Within ML-r2SCAN+rVV10, a neutral phosphorus monovacancy in Bi2P3B7 in Cmc2_1 is found to have a change in net magnetic moment per vacancy of 0.116 Bohr magnetons. Within ML-r2SCAN meta-GGA, a neutral Sn vacancy in Pd5SnSe in P4/mmm is found to have a change in net magnetic moment per vacancy of 0.005 Bohr magnetons. A neutral Pd vacancy in Ga3Pd8 in C2/m was studied in ML-r2SCAN meta-GGA, where its change in net magnetic moment per vacancy equals 0.005 Bohr magnetons. A neutral sulfur monovacancy in CuPdS2 in P2_1/m was studied in ML-r2SCAN meta-GGA, where its change in net magnetic moment per vacancy equals 0.000 Bohr magnetons. Within ML-r2SCAN meta-GGA, a neutral Zn vacancy in YAuZn3 in Cmcm is found to have a change in net magnetic moment per vacancy of 0.001 Bohr magnetons. Within ML-r2SCAN+rVV10, a neutral selenium monovacancy in Ac2TeSe2 in P-3m1 is found to have a change in net magnetic moment per vacancy of 0.006 Bohr magnetons. A neutral silver monovacancy in NaTl3Ag2Mg2Hg2Se10 in C222 was studied in ML-r2SCAN meta-GGA, where its change in net magnetic moment per vacancy equals 0.000 Bohr magnetons. Within ML-r2SCAN meta-GGA, a neutral nitrogen monovacancy in Al3Ti4N7 in P3m1 is found to have a change in net magnetic moment per vacancy of 0.003 Bohr magnetons. A neutral oxygen monovacancy in ZnBeSi2O6 in I4_1md was studied in ML-r2SCAN+U, where its change in net magnetic moment per vacancy equals -0.002 Bohr magnetons. A neutral oxygen monovacancy in Y2CrNbO7 in Imma was studied in ML-HSE06 hybrid DFT, where its change in net magnetic moment per vacancy equals 0.287 Bohr magnetons. Within ML-r2SCAN meta-GGA, a neutral ruthenium monovacancy in AlRu4Au4 in I4/mmm is found to have a change in net magnetic moment per vacancy of -0.001 Bohr magnetons. Within ML-r2SCAN meta-GGA, a neutral silver monovacancy in K2Dy4AlAg4S10 in P1 (remark: 4f moments left out) is found to have a change in net magnetic moment per vacancy of 0.002 Bohr magnetons. Within ML-r2SCAN meta-GGA, a neutral O vacancy in OsGeO4 in Cmmm is found to have a change in net magnetic moment per vacancy of 0.026 Bohr magnetons. A neutral sulfur monovacancy in Na2BiSbS4 in P2/c was studied in ML-r2SCAN meta-GGA, where its change in net magnetic moment per vacancy equals -0.001 Bohr magnetons. Within ML-r2SCAN meta-GGA, a neutral oxygen monovacancy in ErBiO3 in R3c (remark: 4f moments left out) is found to have a change in net magnetic moment per vacancy of 0.002 Bohr magnetons. A neutral indium monovacancy in Ir3In2B12 in Cmmm was studied in ML-r2SCAN meta-GGA, where its change in net magnetic moment per vacancy equals -0.002 Bohr magnetons.